ML estimates for materials that may not exist (not first-principles results)

We ran ML-r²SCAN with HSE06's shift on non-crystalline Sr-Zr-Ta-O (cation ratio Sr:Zr:Ta = 61:23:16) (remark: a learned potential made the glass; this method failed a lab check) and found that its estimated optical gap E$_{opt}$ from Tauc extrapolation is 5.0 eV.
We ran ML-r²SCAN with HSE06's shift on non-crystalline Zr-Si-Hf-Y-O (cation ratio Zr:Si:Hf:Y = 44:25:21:10) (remark: a learned potential made the glass; this method failed a lab check) and found that its estimated optical gap E$_{opt}$ from Tauc extrapolation is 5.4 eV.
We ran ML-r²SCAN with HSE06's shift on non-crystalline Al-Si-Ca-O (cation ratio Al:Si:Ca = 53:40:7) (remark: a learned potential made the glass; this method failed a lab check) and found that its estimated optical gap E$_{opt}$ from Tauc extrapolation is 6.3 eV.
When non-crystalline germanium-tellurium-selenium (31 at.% Ge, 18 at.% Te and 51 at.% Se) is calculated with ML-r²SCAN with HSE06's shift (remark: a learned potential made the glass; this method failed a lab check), the estimated optical gap E$_{opt}$ from Tauc extrapolation is 1.2 eV.